Estimates, from a fitted model

For each compound: ML-estimated compression modulus [GPa]; ML-estimated thermal conductivity [W/(m K)]; ML-estimated formation enthalpy [eV/atom]
CuF6Ge 24.5, 3.21, -2.39
V0.96Mo0.04 intermetallic 169, 26.8, -0.04
niobium tantalum carbide (Nb0.2Ta0.8C0.99) 336, 47.4, -0.74
ReMnNiRu 243, 36.6, -0.05
tin germanide (Sn0.99Ge0.01) [Fd-3m] 44.7, 6.4, 0.00
Cr2O3N 168, 7.4, -1.76
B12S0.05Se0.95 156, 33.8, -0.21
PRhSe 166, 16.4, -0.76
rubidium germanide (Rb24Ge136) 53, 7.3, -0.09
Sr4Mg7Nb3Ge2N15 113, 2.84, -1.07
Al0.752Cd0.048Co6.32W0.88 intermetallic 208, 19.2, -0.08
Ba0.997Al1.998Cr0.002Co0.003O4 93, 2.98, -3.44
thallium arsenide (TlAs5) 25.5, 1.11, 0.02
titanium manganese oxide (TiMnO4) 161, 5.8, -2.54
Al0.8Co6.32W0.704Fe0.176 intermetallic 201, 18.0, -0.09
Ti0.49V0.51 intermetallic 122, 19.5, -0.02